- intermetallic CoPd3Pt4 in I4/mmm, #139: ML-r2SCAN bulk modulus B 223 GPa